Estimates for ideal, clean interfaces

orthorhombic GeSe (001)/rhombohedral NaHF<sub>2</sub> (11-20) interface
functional: ML-r2SCAN+rVV10
interfacial work of separation: 0.2 J m⁻²

Fm-3m NiSi2(110) on F-43m BN(110)
functional: ML-r2SCAN+rVV10
remark: this method failed a lab check: work of separation
interfacial work of separation: 1 J m⁻²

tetragonal Hf<sub>3</sub>Te<sub>2</sub> (001)/rhombohedral B<sub>6</sub>P (01-12) interface
functional: ML-r2SCAN+rVV10
remark: this method failed a lab check: work of separation
interfacial work of separation: 0.6 J m⁻²

ReO3-type ScF<sub>3</sub> (110)/tetragonal PbTiO<sub>3</sub> (210) interface
functional: ML-r2SCAN+rVV10
interfacial work of separation: 0.9 J m⁻²

hexagonal Nd (0001)/tetragonal CuInS<sub>2</sub> (101) interface
functional: ML-r2SCAN+rVV10
remark: this method failed a lab check: work of separation
interfacial work of separation: 2.4 J m⁻²

CsCl-type ErMg (110)/cubic VH<sub>2</sub> (110) interface
functional: ML-r2SCAN+rVV10
interfacial work of separation: 2.6 J m⁻²

Fm-3m NiSi2(110) on Cc Cu2GeSe3(010)
functional: ML-r2SCAN+rVV10
remark: this method failed a lab check: work of separation
interfacial work of separation: 1.4 J m⁻²

trigonal TiTe<sub>2</sub> (0001)/cubic Ir (100) interface
functional: ML-r2SCAN+rVV10
interfacial work of separation: 1.9 J m⁻²